Estimated by a model fitted to DFT

| compound | theory | remark | result |
|---|---|---|---|
| strontium(001) coating on Pb-terminated lead titanate (100) (tetragonal perovskite type) | surrogate r2SCAN+rVV10 | this method failed a lab check: a work of adhesion's change between two substrates | reversible work per unit area to separate the interface into two free surfaces 0.97 J/m2 |
| Nb5B6(010)/monoclinic hafnium oxide (11-1) stack | surrogate r2SCAN+rVV10 | this method failed a lab check: work of separation | work per unit area to separate the interface into two free surfaces 2.35 J/m2 |
| Pm-3n V3Si(110) on Cmcm Nb2B3(010) | surrogate r2SCAN+rVV10 | - | work per unit area to separate the interface into two free surfaces 4.75 J/m2 |
| Mn2Au(103)/osmium(10-10) stack | surrogate r2SCAN+rVV10 | - | work per unit area to separate the interface into two free surfaces 4.2 J/m2 |
| rhombohedral alumina(0001)/BaCu2Se2(001) stack | surrogate r2SCAN+rVV10 | - | work per unit area to separate the interface into two free surfaces 1.24 J/m2 |
| bismuth(0001) coating on Si-terminated pentatungsten trisilicide (110) (W5Si3 type) | surrogate r2SCAN+rVV10 | this method has passed no lab check, and failed one on pairs that react | reversible work per unit area to separate the interface into two free surfaces 0.8 J/m2 |
| diyttrium carbide (0001)/ZrIr3(111) stack | surrogate r2SCAN+rVV10 | - | work per unit area to separate the interface into two free surfaces 3.57 J/m2 |
| platinum(II) sulfide (100)/yttrium orthovanadate (100) stack | surrogate r2SCAN+rVV10 | - | work per unit area to separate the interface into two free surfaces 0.57 J/m2 |
| Pnnm CrB4(101) on P4/nmm CaHCl(001) | surrogate r2SCAN+rVV10 | this method failed a lab check: work of separation | work per unit area to separate the interface into two free surfaces 0.61 J/m2 |
| scandium(0001) coating on lithium oxide (111) (antifluorite type) | surrogate r2SCAN+rVV10 | this method failed a lab check: a work of adhesion's change between two substrates | reversible work per unit area to separate the interface into two free surfaces 0.82 J/m2 |
| bcc tungsten(110)/lanthanum scandate (100) stack | surrogate r2SCAN+rVV10 | this method failed a lab check: work of separation | work per unit area to separate the interface into two free surfaces 2.05 J/m2 |
| Mo2GaC(0001)/triclinic HZO(001) [baddeleyite (001)] stack | surrogate r2SCAN+rVV10 | this method failed a lab check: work of separation | work per unit area to separate the interface into two free surfaces 2.44 J/m2 |
| boron(10-11)/SnSb2Te4(0001) stack | surrogate r2SCAN+rVV10 | - | work per unit area to separate the interface into two free surfaces 1.67 J/m2 |
| iron(110) coating on bismuth oxide (010) (bismite type) | surrogate r2SCAN+rVV10 | this method failed a lab check: a work of adhesion's change between two substrates | reversible work per unit area to separate the interface into two free surfaces 1.35 J/m2 |
| P63/mmc Zr2InN(0001) on Pnma LaYO3(110) | surrogate r2SCAN+rVV10 | this method failed a lab check: work of separation | work per unit area to separate the interface into two free surfaces 1.88 J/m2 |
| LaCu2(0001)/bcc tungsten(100) stack | surrogate r2SCAN+rVV10 | - | work per unit area to separate the interface into two free surfaces 4.33 J/m2 |